Formula	Method	Remark	n-type Schottky barrier height [eV]
film of WIr on GaAs(110)	ML-r2SCAN with HSE06 band edges	this method failed a lab check	0.5
film of VSi₂ on GaN(0001̄)	ML-r2SCAN with HSE06 band edges	this method failed a lab check	0.1
Ti3AlC2 on AlGaN2(10-10)	ML-r2SCAN with HSE06 band edges	this method failed a lab check	1.7
film of Ni₃Ge on 4H-SiC(0001)	ML-r2SCAN with HSE06 band edges	this method failed a lab check	1.4